Estimates for ideal, clean interfaces

With ML-estimated r²SCAN+rVV10, we obtain for a film of Nb3Au(111) (Pm-3n) on aluminum(111) (Fm-3m) an ideal work of separation (W_sep) of 3.39 J/m^2.

Calculations on P63/mmc AgCoO2(10-10) on I-42d AgAlS2(101) with ML-estimated r²SCAN+rVV10 yield an ideal work of separation (W_sep) of 1.15 J/m^2.

Calculations on the cadmium(0001)–rock salt-type strontium oxide (110) interface with ML-estimated r²SCAN+rVV10 (remark: this method failed a lab check: a work of adhesion's change between two substrates) yield a separation work of 1.07 J/m^2.

With ML-estimated r²SCAN+rVV10, we obtain for a film of copper germanium telluride (010) (Imm2) on iron platinum (100) (P4/mmm) an ideal work of separation (W_sep) of 2.1 J/m^2.

Calculations on P63/mmc La(0001) on Pmmn Cu3Sn(100) with ML-estimated r²SCAN+rVV10 yield an ideal work of separation (W_sep) of 2.34 J/m^2.

Calculations on a film of AgScO2(01-12) (R-3m) on potassium zinc fluoride (100) (Pm-3m) with ML-estimated r²SCAN+rVV10 yield an ideal work of separation (W_sep) of 0.98 J/m^2.

Calculations on a film of Rb2CaH4(001) (I4/mmm) on calcium sulfide (100) (Fm-3m) with ML-estimated r²SCAN+rVV10 yield an ideal work of separation (W_sep) of 0.24 J/m^2.

Calculations on a film of erbium antimonide (100) (Fm-3m) on Zr3GeO8(001) (I-42m) with ML-estimated r²SCAN+rVV10 (remark: this method failed a lab check: work of separation) yield an ideal work of separation (W_sep) of 1.09 J/m^2.

With ML-estimated r²SCAN+rVV10, we obtain for a film of RbSmO2(10-11) (R-3m) on phosphorus(010) (Cmce) an ideal work of separation (W_sep) of 0.33 J/m^2.

Calculations on R-3m LiPb(11-20) on F-43m AlAs(110) with ML-estimated r²SCAN+rVV10 (remark: this method failed a lab check: work of separation) yield an ideal work of separation (W_sep) of 0.66 J/m^2.

Calculations on Fm-3m LaMg3(111) on P63/mmc MgMoN2(0001) with ML-estimated r²SCAN+rVV10 (remark: this method failed a lab check: work of separation) yield an ideal work of separation (W_sep) of 2.36 J/m^2.

With ML-estimated r²SCAN+rVV10, we obtain for a film of zinc indium selenide (100) (I-4) on AgLaOS(001) (P4/nmm) an ideal work of separation (W_sep) of 0.64 J/m^2.